At the ML-r2SCAN level, lanthanum dissolved at low concentration in A15 W shows an enthalpy of dissolution of the solute from its elemental form of 5.23 eV.

According to ML-r2SCAN+rVV10, Na(110) on AlN(11-20), fit 2 (remark: this method failed a lab check) has a W_sep of 0.70 J m-2.

At the ML-r2SCAN level, the (11-20) surface of LuMo(VO4)3 (space group R3c) shows an ionization potential of 8.48 eV.

According to ML-r2SCAN+rVV10, the (131) surface of Na2NpPb3S6 (space group C2/m) has an ionization potential of 4.84 eV.

According to ML-r2SCAN, Ca3In4Mg7 (space group P3m1) has a ΔH_f of -0.28 eV/atom.

At the ML-r2SCAN level, CoGe3La3 (space group C2/m) shows a ΔH_f of -0.75 eV/atom.

According to ML-r2SCAN, GdLaO3 (space group R-3) has a static dielectric constant of 20.3.

According to ML-r2SCAN+rVV10, melt-quenched amorphous Hf0.61Zn0.31Si0.08O1.69 (remark: a learned potential made the glass) has a mass per unit volume of 8.02 g/cc.

According to ML-r2SCAN, Cl4K2O2Os (space group I4/mmm) has a modulus of elasticity in shear of 7.9 GPa.

According to ML-r2SCAN, a-SiO2/a-HfO2 (oxide layer: 50% Ce + 50% Si) (remark: a learned potential made the glass; this method failed a lab check; the HfO2 is largely crystalline) has a gate threshold voltage shift of -0.451 V.

At the ML-r2SCAN level, AgBa3Sr4 (space group P4/mmm) shows an incompressibility of 12.2 GPa.

According to ML-r2SCAN, Cu14Ir9Mn5Ta6 (space group P63/mmc) has an estimated electronic band gap of 0.00 eV.

According to ML-r2SCAN, F6GaRbTl2 (space group P21/c) (temperature: 300) has an average lattice thermal conductivity κ_L at 300 K without isotope scattering (Boltzmann transport equation, r2SCAN) of 0.47 W m-1 K-1.

At the ML-r2SCAN level, Co2Hf3La4Rh7Sn8 (space group P2/m) shows an estimated electronic band gap of 0.00 eV.

According to ML-r2SCAN+rVV10, Gd2O3(110) on MgB9N(01-15) (remark: this method failed a lab check) has a W_sep of 2.30 J m-2.

At the ML-r2SCAN+rVV10 level, melt-quenched amorphous Nb0.75Si0.13In0.12O2.31 (remark: a learned potential made the glass) shows a mass per unit volume of 4.20 g/cc.

At the ML-BEEF-vdW, on RPBE's structures level, the (10-3) surface of O16P5Sb2 (space group Pc) shows an adsorption energy ΔE_S calculated with the BEEF-vdW functional of 0.19 eV.

According to ML-r2SCAN+rVV10 with HSE06 band edges, the Pb(111)/B2O3(01−11) (trigonal boria structure) interface has an n-SBH of 2.64 eV.

According to an ML model of a dielectric-dependent hybrid+SOC, YScO3/BaTi0.75Ge0.25O3 on SrTiO3(001) (remark: this method failed a lab check) has a conduction band discontinuity ΔE_c (positive if higher in BaTi0.75Ge0.25O3) of -3.30 eV.

At the ML-HSE06+SOC level, InAs0.0625P0.9375/Al0.1875Ga0.8125As on GaAs(001) (remark: this method failed a lab check) shows a valence band discontinuity ΔE_v (positive if higher in InAs0.0625P0.9375) of -0.13 eV.

At the ML-r2SCAN+rVV10 with HSE06 band edges level, Fm-3m DyH2(111) on P4bm Ba2TiSi2O8(110) (remark: this method failed a lab check; 4f levels left out) shows an n-SBH of 0.91 eV.

According to ML-r2SCAN, Al2Ca36Ga15In (space group Immm) has a ΔH_f of -0.37 eV/atom.

At the ML-LDA level, the (210) surface of NpSb2Te (space group P4/mmm) shows a work function of 4.35 eV.

According to ML-r2SCAN, a neutral O vacancy in Ba4FeRh2O9 (space group P321) (O-rich) has a defect formation energy of 3.07 eV.